Estimated by a model fitted to DFT

Compound  Space group  Case  Functional  Result
cubic Sc2O3  Ia-3  1NN complex of Fe at a site normally held by Sc with F occupying one O site  ML-estimated HSE06  binding energy (attraction positive) for F_O(+1) + Fe_Sc(+2) → F_O–Fe_Sc(+3) -0.49 eV
4H-SiC  -  F at an interstitial site adjacent to N at an interstitial site  ML-predicted HSE06  defect-pair binding energy for F_i(-1) + N_i(0) → F_i–N_i(-1) 0.76 eV
2H-WSe2  P63/mmc  Li on W's site next to interstitial vanadium (V, which isn't a vacancy)  ML-predicted HSE06  Eb for Li_W[2-] + vanadiumᵢ[+] → (Li_W-vanadiumᵢ)[-] (positive if bound) 2.79 eV
2H-MoS2  -  Nb_Mo-W_Mo pair  ML-HSE06  binding energy associated with Nb_Mo(-1) + W_Mo(0) → Nb_Mo–W_Mo(-1) -0.13 eV
zinc-blende InP  F-43m  one Mg atom in place of a host In atom and a single As atom replacing In on neighbouring sites  ML-estimated HSE06  binding energy of the pair in charge state 0 0.35 eV
zinc-blende GaP  -  Sc in place of one Ga atom paired with a missing P atom  ML-estimated HSE06  binding energy for E_F pinned at mid-gap 0.62 eV
beta-Ga2O3  -  1NN complex of an empty Ga lattice site with Sc on the Ga sublattice  ML-estimated HSE06  binding energy of the pair in charge state -2 0.13 eV
alpha-Al2O3  -  La_Al-Lu_Al complex  ML-HSE06  charge-neutral pair binding energy 0.17 eV
diamond (C)  -  nearest-neighbor pair of interstitial C and a Zn atom occupying a C site  estimated HSE06  binding energy for Zn_C(-1) + C_i(0) → Zn_C–C_i(-1) 3.36 eV
wurtzite ZnO  P63mc  interstitial Co immediately neighbouring Al at a site normally held by Zn  ML-HSE06  binding energy for E_F pinned at the valence band's top -1.45 eV
silicon  -  complex of a cobalt atom at an interstitial site and an extra, interstitial nitrogen atom  estimated HSE06  binding energy with the Fermi level at the valence band's top 0.39 eV
monoclinic HfO2  P21/c  nearest-neighbor pair of a titanium atom occupying a hafnium site and a lithium atom occupying a hafnium site  estimated HSE06  binding energy (attraction positive) for Li_Hf(-3) + Ti_Hf(-1) → Li_Hf–Ti_Hf(-4) -0.47 eV